Machine-learning estimates, not calculations

Compound & Method & Remark & Work of separation [J/m^2] \\
\hline
film of I4$_1$md NbAs(001) on Pnnm Ti$_2$Se(010) & ML-estimated r2SCAN+rVV10 & - & 3.91 \\
film of Fd$\bar{3}$m YRh$_2$(111) on R$\bar{3}$c AlF$_3$(0001) & ML-estimated r2SCAN+rVV10 & this method failed a lab check: work of separation & 2.09 \\
film of P4/mmm FeNi(101) on Cmcm ZrGe$_2$(021) & ML-estimated r2SCAN+rVV10 & - & 2.82 \\
film of Pm$\bar{3}$m SrHg(100) on P6$_3$/mmc Nb$_4$AlC$_3$(0001) & ML-estimated r2SCAN+rVV10 & - & 2.52 \\
Ni$_2$B(112)–Sc(0001) interface & ML-estimated r2SCAN+rVV10 & this method has passed no lab check, and failed one on pairs that react & 4.26 \\
CaMoO$_4$(001)–Cr(110) interface & ML-estimated r2SCAN+rVV10 & this method failed a lab check: a work of adhesion's change between two substrates & 1.86 \\
film of P6$_3$mc MoN(10$\bar{1}$1) on P$\bar{6}$m2 WC(10$\bar{1}$0) & ML-estimated r2SCAN+rVV10 & - & 4.3 \\
film of Fm$\bar{3}$m Pd(110) on Fm$\bar{3}$m Co(111) & ML-estimated r2SCAN+rVV10 & - & 3.48 \\
film of P6$_3$/mmc Os(10$\bar{1}$0) on P6$_3$/mmc NiSb(10$\bar{1}$1) & ML-estimated r2SCAN+rVV10 & - & 3.6 \\
film of Pm$\bar{3}$m ThTe(110) on I$\bar{4}$ Ni$_3$P(110) & ML-estimated r2SCAN+rVV10 & - & 2.43 \\
film of R$\bar{3}$m CaCN$_2$(01$\bar{1}$2) on F$\bar{4}$3m CuCl(110) & ML-estimated r2SCAN+rVV10 & - & 0.91 \\
film of I4/mmm TaNi$_2$(001) on Fd$\bar{3}$m TiW(100) [bcc (100)] & ML-estimated r2SCAN+rVV10 & - & 5.41 \\